Surrogate-model predictions for possibly hypothetical materials:

ML-r2SCAN run on AuPb2 on BP(110) finished: interface energy per unit area = 1.68 J m⁻²
ML-r2SCAN run on ZnTe(001) with a Sn overlayer finished: interface energy per unit area = 0.41 J m⁻²
ML-r2SCAN run on Ti2Ga on InP(001) finished: interface energy per unit area = -0.23 J m⁻²
ML-r2SCAN run on ZnO(000-1) with a CaGe2 overlayer finished: interface energy per unit area = -2.36 J m⁻²